Estimates, from a fitted model

Columns: ML-estimated average atomic volume [Å³]; ML-estimated enthalpy of formation [eV/atom]; ML-estimated fusion temperature [K]; ML-estimated thermal conductivity [W/(m K)]; ML-estimated Young's modulus [GPa]
Au$_{3}$Nb = 16.78 -0.11 1535 38.1 140
BrH$_{4}$NO$_{4}$ = 11.37 -0.30 323 1.30 16
Rh$_{3}$C$_{8}$IO$_{11}$ = 17.04 -0.93 717 3.92 27
PH$_{3}$Ru$_{5}$I$_{2}$O$_{5}$ = 15.36 -0.79 972 2.57 51
NdB3I12 = 39.1 -0.49 510 0.72 13
Si$_{2}$H$_{3}$N$_{2}$Cl$_{5}$ = 19.28 -1.10 389 1.78 17
ZnTl$_{4}$Al$_{3}$NaF$_{16}$ = 14.93 -3.00 882 0.94 59
Cu$_{8}$Fe$_{7}$O$_{21}$ = 10.14 -1.21 1278 6.4 170
Fe$_{2}$Ga$_{2}$InGe$_{2}$O$_{11}$ = 11.30 -1.93 1559 4.30 170
Eu$_{2}$PrSO$_{6}$ = 13.79 -3.08 1726 3.26 130
RbO$_{6}$H$_{6}$ = 10.74 -0.74 380 1.09 21
Ce$_{0.3}$Eu$_{0.7}$O$_{1.925}$ = 13.58 -3.46 2512 4.84 180
IrYbF$_{6}$ = 14.09 -2.80 1047 1.89 44
NiGaLi$_{2}$ = 12.87 -0.32 1008 80 79
InNa$_{3}$Si$_{2}$O$_{7}$ = 12.77 -2.59 1503 2.51 100
AgH$_{8}$C$_{6}$N$_{4}$Cl$_{2}$ = 11.61 -0.01 468 1.58 16
C2W = 9.29 -0.09 3038 124 675
CuSb2SrO7 = 12.85 -1.87 1595 2.94 150
TlK$_{5}$CS$_{3}$O$_{3}$ = 24.2 -1.38 808 0.82 25
NdMnS3 = 20.2 -1.67 1595 1.38 90
Cs$_{2}$H$_{16}$Pb$_{3}$C$_{4}$Br$_{8}$N$_{4}$ = 18.04 -0.54 588 0.74 17
CsK2N = 33.3 0.08 613 1.20 15
LiGd2Ca = 33.1 -0.03 1006 11.9 31
Zn$_{7}$Sb$_{2}$S$_{12}$ = 21.8 -0.72 1194 1.49 57
Mn5Al2 (P41212) = 13.41 -0.23 1460 9.1 170
SrSi$_{4}$Pd$_{9}$ = 15.48 -0.72 1554 18.3 140
Ge$_{3}$H$_{4}$O$_{4}$N$_{4}$Cl$_{2}$ = 13.23 -0.71 554 2.94 37
NbAlCa$_{4}$O$_{8}$ = 12.38 -3.33 2104 1.88 190
PtK$_{2}$NCl$_{5}$ = 25.7 -1.17 625 0.71 20
Zr$_{0.8556}$Ge$_{0.0744}$Se$_{2}$ = 24.8 -1.39 1545 2.83 53
Fe$_{2}$V = 11.98 -0.12 1734 15.7 240
Yb$_{0.92}$Y$_{0.08}$Cl$_{2}$ = 25.8 -2.61 1127 1.13 44